Estimates for ideal, clean interfaces

surrogate r2SCAN+rVV10 gives a film of Ta(110) on BaAg<sub>2</sub>(112) a W<sub>sep</sub> of 2.2 J/m².
surrogate r2SCAN+rVV10 gives V(110) on Ga<sub>2</sub>O<sub>3</sub>(11−20) (corundum type) (remark: this method failed a lab check: a work of adhesion's change between two substrates) a W<sub>sep</sub> of 4.2 J/m².
surrogate r2SCAN+rVV10 predicts that a film of CrB(021) on Cu(110) has a W<sub>sep</sub> of 4.8 J/m².
surrogate r2SCAN+rVV10 gives a film of ZnO(11-20) on XeF<sub>2</sub>(101) a W<sub>sep</sub> of 0.5 J/m².